Estimates for ideal, clean interfaces

Crystal	Method	Remark	Result
R-3c Al2O3(01-12) on Pnnm FeAs2(010)	ML-r2SCAN+rVV10	-	work of interfacial separation 0.5 J/m^2
Ir₄Si₅(001) on a Zn₂SnO₄(101) [spinel (111)] substrate	ML-r2SCAN+rVV10	this method failed a lab check: work of separation	work of interfacial separation 2.3 J/m^2
NbSe₂(0001) on a NbTe₄(111) substrate	ML-r2SCAN+rVV10	-	work of interfacial separation 0.3 J/m^2
FeAl₃Si₂(001) on a SmSF(001) substrate	ML-r2SCAN+rVV10	this method failed a lab check: work of separation	work of interfacial separation 1.4 J/m^2
Fe(110)/BN(0001) (layered boron nitride type) interface	ML-r2SCAN+rVV10	this method failed its lab check	work of separation (WoS) 0.8 J/m^2
hexagonal La(0001) on a Nb₃B₂(110) substrate	ML-r2SCAN+rVV10	-	work of interfacial separation 3.3 J/m^2
TiAl(110) on a Nb₃B₂(100) substrate	ML-r2SCAN+rVV10	-	work of interfacial separation 3.8 J/m^2
Pm-3m YB6(110) on Pm-3m TlBr(110)	ML-r2SCAN+rVV10	this method failed a lab check: work of separation	work of interfacial separation 1.1 J/m^2
Cd(0001)/orthorhombic perovskite-structured SrSnO₃(001) interface	ML-r2SCAN+rVV10	this method failed a lab check: a work of adhesion's change between two substrates	work of separation (WoS) 0.9 J/m^2
PdCoO₂(011̄5) on a Hf₃Al₃C₅(0001) substrate	ML-r2SCAN+rVV10	-	work of interfacial separation 3.7 J/m^2
I-4 InPS4(100) on Pbcn AlTaO4(001)	ML-r2SCAN+rVV10	-	work of interfacial separation 0.3 J/m^2
R-3m PdCoO2(01-12) on P4mm BaTiO3(110)	ML-r2SCAN+rVV10	this method failed a lab check: work of separation	work of interfacial separation 1 J/m^2